{"compound": "intermetallic VWNiCo3", "space_group": "Pmmn", "system": "neutral vacancy on the Ni sublattice (v_Ni), Ni-rich conditions", "method": "ML-r2SCAN", "energy of formation [eV]": 2.4}
{"compound": "intermetallic MgSc2", "space_group": "I4_1/amd", "system": "V_Sc migration, path: the easiest", "method": "ML-r²SCAN on a learned potential's paths", "diffusion barrier [eV]": 0.5}
{"compound": "intermetallic Sr2Sn", "space_group": "Pnma", "system": "Li interstitial (Li_i)", "method": "ML-HSE06", "remark": "further charges may be stable", "(+/0) thermodynamic transition level above the valence band edge [eV]": 0.6}
{"compound": "Mg2ZnN2 (magnesium zinc nitride)", "space_group": "I4/mmm", "system": "Zn-on-Mg antisite (ZnMg), under the most favorable growth conditions for the defect", "method": "ML-r²SCAN with HSE06 band edges", "remark": "further charges may be stable", "energy of defect formation with the Fermi level at the gap centre [eV]": 1.0}